Surrogate-model predictions

Q: What does surrogate r2SCAN+rVV10 give for ε-Cu15Si4(110) with a CsCl-type LiTl(110) overlayer?
A: The separation work is 2.07 J m⁻².

Q: What does surrogate r2SCAN+rVV10 give for cubic Si(110) with a tetragonal MnIr(112) overlayer (remark: this method failed a lab check: work of separation)?
A: The separation work is 3.93 J m⁻².

Task: estimate the surrogate r2SCAN+rVV10 result for body-centered tetragonal In(110) with a hexagonal Pt2Si3(0001) overlayer.
Answer: separation work 1.95 J m⁻²

Q: What does surrogate r2SCAN+rVV10 give for P42/mnm MgH2(100) on Imma Zn2SnO4(001) [spinel (100)]?
A: The separation work is 1.82 J m⁻².